A fitted model's guesses for materials that may not exist:

According to ML-r²SCAN, Ti5Mn4Al in P4/mmm has a bulk modulus B0 of 109 GPa.

According to ML-HSE, a substitutional chlorine impurity at the oxygen site in titanium(IV) oxide in #60 (remark: further charges may be stable) has a (+/0) charge transition level above the VBM of 3.77 eV.

According to ML-r²SCAN, a film of crystalline Hf₃Al on a-HfSiO₄ (remark: a learned potential made the glass; this method failed a lab check) has an effective workfunction Φ_eff of 3.90 eV.

At the ML-r2SCAN+rVV10 level, Sm(IO3)3·2H2O in P-1 shows an effective mass of holes of 6.1 m_e.

According to ML-r²SCAN, a dilute Ti dopant in face-centered cubic gold has a solution enthalpy referenced to the pure solute element of -1.16 eV.

At the ML-HSE level, SrAl2As2O7 in R32 shows an estimated band gap Eg of 5.66 eV.

At the ML-r2SCAN with HSE06 band edges level, the 6H-SiC(0001)–PdGa₅ interface (remark: this method failed a lab check) shows an n-type Schottky barrier of 1.21 eV.

At the ML-r2SCAN+U level, CoFeIn2AlO7 in R-3m shows a bulk modulus B0 of 189 GPa.

At the ML-r²SCAN level, aluminum rubidium sulfate in #164 shows a ΔHf of -2.05 eV/atom.

According to ML-r2SCAN+rVV10, a Pnnm iron diselenide (010)/P-3m1 lanthanum oxide (01-11) stack (remark: this method failed a lab check) has an interface separation energy of 0.66 J m⁻².

At the ML-r²SCAN level, the (01-12) Pt₅Te₆ surface in #166 shows an E_vac − EF of 4.79 eV.

At the ML-r2SCAN with HSE06 band edges level, a substitutional lanthanum impurity at the calcium site in ordered Ba₀.₂₅Sr₀.₅Ca₀.₂₅O in #1 (remark: further charges may be stable) shows a (+/0) charge transition level above the VBM of 4.21 eV.